Calculated results with some random noise added

approximate HSE06 run on cuprite Cu2O, complex of Mg occupying one Cu site and the Zn_Cu substitutional defect at nearest-neighbour separation (remark: the host may rearrange around Mg_Cu–Zn_Cu(0)) finished: binding energy associated with Mg_Cu(0) + Zn_Cu(0) → Mg_Cu–Zn_Cu(0) = 1.18 eV
approximate HSE06 run on monoclinic ZrO2, one Nb atom in place of a host Zr atom and Ca at a site normally held by Zr on neighbouring sites finished: binding energy of the complex formed via Ca_Zr(-2) + Nb_Zr(+1) → Ca_Zr–Nb_Zr(-1) = 0.42 eV
approximate HSE06 run on monoclinic HfO2, Al substituting for Hf next to a Ti atom occupying a Hf site finished: fixed-charge binding energy for Al_Hf(-1) + Ti_Hf(-1) → Al_Hf–Ti_Hf(-2) = 0.27 eV
approximate HSE06 run on hexagonal BN, C on N's site next to C on N's site finished: binding energy evaluated at the conduction band's bottom = -1.12 eV